Estimates, from a fitted model

Columns: ML-estimated direct gap [eV]; ML-estimated volume per atom [Å³]; ML-estimated thermal conductivity [W m⁻¹ K⁻¹]
S3 Y1 Yb1 (Cmcm): 1.47 22.3 1.7
Ag1 Er1 S3 Sr1: 2.92 22.7 1.2
RbRe0.75Cl0.25O4: 4.80 18.13 1.2
SrHoCu0.52Li0.48Se3: 2.24 24.3 1.1
C1 Zn2: 1.91 11.80 14
Al2 O1 S3 Tl2: 2.48 22.3 0.9
Al0.88Ga0.12P0.56N0.44: 2.00 15.35 9
lutetium sesquitelluride (Lu2Te3) (Pnma): 0.99 32.0 1.4
Ag2 Eu3 S8 Si2: 2.41 22.7 1.0
Ni2.7Pt0.3N2 (Ia-3): 1.33 9.50 18
In5Sb3Te3: 0.64 33.8 1.6
Br2 N2 S1 Se1 Te1: 2.18 25.8 1.0
In0.02Sn0.98S (Pnma): 1.28 24.6 1.3
BaSn0.9Si0.1S2: 2.48 28.3 0.8
diantimony pentaselenide (Sb2Se5): 1.31 27.6 1.0
Sn0.9In0.1S: 1.29 24.7 0.74
Br1 Li6 N3 Zr1: 3.82 12.41 2.6
PtGe3P3: 1.39 18.04 7.6
Cd0.7Zn0.3O: 2.15 12.93 6.2
As3 Bi2 H18 I9 Tl3: 2.14 22.7 0.8
Se3Tb2: 1.33 24.7 1.4
Ag1 La1 O2: 4.26 19.25 4.7
Ag5 Bi1 S4: 1.36 20.9 0.23
GeS0.86Se0.14: 1.54 21.0 1.4